At the ML-r²SCAN with hybrid band edges level, the GaN–a-Nb0.9Ga0.1O2.5 interface (remark: a learned potential made the glass; this method failed a lab check) shows a conduction band offset (CBO, the insulator minus the semiconductor) of 0.84 eV. According to ML-r²SCAN+rVV10 with HSE06 band edges, P-1 HfZrO4(001) [baddeleyite (001)] on F-43m SiGe(110) has a valence-band edge of the film above that of the substrate of -4.07 eV. At the ML-DFT (r2SCAN) level, a NbS/InAs(110) stack shows an interface energy per unit area of 0.33 J/m^2. At the ML-r²SCAN+rVV10 with HSE06 band edges level, a TiS2 contact to GeSe monolayer (remark: this method failed a lab check) shows a φBn of 1.83 eV. According to ML-hybrid DFT (HSE06), Nb on Hf's site in HfS2 (P-3m1) (remark: further charges may be stable) has a (0/+) defect level above the top of the valence band of 0.97 eV. At the ML-r²SCAN+U level, Cd2Ag3Mo3Se2O20 (Cm) shows an electron effective mass of 9.4 m0. At the ML-DFT (r2SCAN) level, TiPt3 (Immm) shows an E_f of -0.87 eV atom⁻¹. At the ML-r²SCAN+rVV10 level, a CaAg(111) [Cmcm]/Sr2PbO4(001) [I4/mmm] junction (remark: this method failed a lab check) shows a separation work of 2.16 J/m^2. At the ML model of a dielectric-dependent hybrid + spin-orbit coupling level, the junction between AgNbO3 and KTa0.25Nb0.75O3 on K0.5Ag0.5Ta0.75Sb0.25O3(001) (remark: this method failed a lab check) shows a valence-band edge of the first layer above that of the second layer of 0.71 eV. At the ML-HSE06 + spin-orbit coupling level, the junction between Al0.125Ga0.875As0.8125P0.1875 and InGaP (In content 12.5%) on Al0.4375Ga0.5625P(001) (remark: this method failed a lab check) shows a valence-band edge of the first layer above that of the second layer of 0.46 eV. According to ML-hybrid DFT (HSE06), the (010) surface of MgIn2Se4 (Cccm) (from the bulk band edges) has an ionization energy of 6.62 eV. At the ML-DFT (r2SCAN) level, PaMnBN3 (Cmcm) shows an estimated band-gap energy of 0.00 eV. At the ML-DFT (r2SCAN) level, ScOS (Cmce, no. 64) shows a shear modulus of 58 GPa. At the ML-DD-r²SCANH with spin-orbit coupling level, Rb3LaAc2Se6 (C2/m, no. 12) shows an estimated band-gap energy of 3.86 eV. At the ML-r²SCAN+rVV10 level, Tl and S on each other's sites in TlAuS (Cmce) (charge: 0) shows an E_f (close antisite pair) of 2.29 eV. According to ML-r²SCAN+rVV10, Si14Ta11.7Al4.2Lu2.6O67.5 glass (remark: a learned potential made the glass) has a formation energy per atom (E_form) of -3.05 eV atom⁻¹. At the ML-HSE06 + spin-orbit coupling level, the junction between InGaAs (In content 68.75%) and In0.875Ga0.125As0.5P0.5 on GaAs0.375P0.625(001) (remark: this method failed a lab check) shows a valence-band edge of the first layer above that of the second layer of 0.24 eV. At the ML-HSE06 + spin-orbit coupling level, the junction between HgMgS (Hg content 37.5%) and AlGaAs (Al content 18.75%) on GaAs0.5P0.5(001) (remark: this method failed a lab check) shows a valence-band edge of the first layer above that of the second layer of -1.45 eV. At the ML-DFT (r2SCAN) level, Al23.8Si15.9O45.8N14.5 glass (remark: a learned potential made the glass) shows an estimated E_gap (incl. tail states) of 3.51 eV. At the ML-DFT (r2SCAN) level, SnCd on amorphous Al2O3 (remark: a learned potential made the glass; this method failed a lab check) shows a metal gate effective work function of 4.04 eV. At the ML-hybrid DFT (HSE06) level, LiLuS2 (I-42d, no. 122) shows an estimated band-gap energy of 3.58 eV. According to ML-DFT (r2SCAN), the Cd impurity in Cu at T = 900 K has a ΔG_seg at grain boundaries of -0.49 eV. According to ML-DFT (r2SCAN), a Zr/4H-SiC(0001) stack has an interface energy per unit area of -0.42 J/m^2. At the ML-hybrid DFT (HSE06) level, Ba2CuCrS5 (Cmc21) shows an estimated band-gap energy of 0.00 eV.